Properties predicted by machine learning for possibly hypothetical materials:

ML-r2SCAN run on hexagonal Nb7Si16Tc [P6222, hexagonal] finished: shear modulus μ = 153 GPa